ML-HSE06 gives HgGaF<sub>6</sub> (Fm-3m, #225) an estimated band gap of 0.00 eV.
ML-r2SCAN gives amorphous SiO<sub>2</sub>/HfO<sub>2</sub> with a mixed-oxide dipole layer (75% Cs, 25% Po) (remark: a learned potential made the glass; this method failed a lab check; the HfO2 is largely crystalline) a threshold shift of -1.936 V.
ML-HSE06 predicts that Nb<sub>4</sub>Ge<sub>3</sub>SbAuSe<sub>11</sub>S<sub>3</sub> (P6<sub>3</sub>22, #182) has an estimated band gap of 0.52 eV.
ML-PBEsol predicts that a (10-13)-oriented surface of 413 MAX phase AlTi<sub>4</sub>N<sub>3</sub> has a surface energy of 2.35 J/m².
ML-r2SCAN+D3 gives melt-quenched amorphous S<sub>57</sub>Te<sub>30</sub>Sb<sub>13</sub> (remark: a learned potential made the glass) a formation energy of 0.02 eV/atom.
ML-r2SCAN+rVV10 with HSE06 band edges predicts that Re(0001) on Ga2O3(100) (β-gallia structure) has an electron barrier of 0.49 eV.
ML-r2SCAN with HSE06 band edges gives interstitial nitrogen (N<sub>i</sub>) in Rh<sub>17</sub>O<sub>21</sub>N<sub>3</sub> (P1, #1) (defect formation energy minimized over growth conditions) (remark: further charges may be stable) a formation energy with Fermi level in mid gap of 3.97 eV.
ML-r2SCAN, quasi-harmonic to first order gives Ga2GeS4 (Fm-3m) a mean linear thermal expansion at 300 K by r2SCAN of 18.5 10⁻⁶/K.